{"compound": "Ir5Rh2La2", "space_group": "#166", "system": "(Ir_La + La_Ir) defect complex, charge: 0", "method": "ML-r2SCAN", "swap energy ΔE_swap for two nearby atoms [eV]": 3.70}
{"compound": "TcZn16Si15O48", "space_group": "#1", "system": "(Si_Zn + Zn_Si) defect complex, charge: 0", "method": "ML-r2SCAN", "swap energy ΔE_swap for two nearby atoms [eV]": 1.76}
{"compound": "Tb4N2S3", "space_group": "#12", "system": "(N_S + S_N) defect complex, charge: 0", "method": "ML-r2SCAN", "swap energy ΔE_swap for two nearby atoms [eV]": 1.93}
{"compound": "monoclinic Gd2AlGe6", "space_group": "C2/m, #12", "system": "Ge/Gd site exchange, charge: 0", "method": "ML-r2SCAN", "swap energy ΔE_swap for two nearby atoms [eV]": 2.47}
{"compound": "ZnMg5N4", "space_group": "#59", "system": "(Zn_Mg + Mg_Zn) defect complex, charge: 0", "method": "ML-r2SCAN", "swap energy ΔE_swap for two nearby atoms [eV]": 0.39}
{"compound": "InPtS4", "space_group": "#143", "system": "(In_Pt + Pt_In) defect complex, charge: 0", "method": "ML-r2SCAN+rVV10", "swap energy ΔE_swap for two nearby atoms [eV]": 0.21}
{"compound": "tetragonal Gd2GeO4", "space_group": "I4/mmm, #139", "system": "Ge/Gd site exchange, charge: 0", "method": "ML-r2SCAN", "swap energy ΔE_swap for two nearby atoms [eV]": 2.88}
{"compound": "TlHo3Te2", "space_group": "Immm", "system": "Ho and Tl on each other's sites, charge: 0", "method": "ML-r2SCAN+rVV10", "swap energy ΔE_swap for two nearby atoms [eV]": 3.76}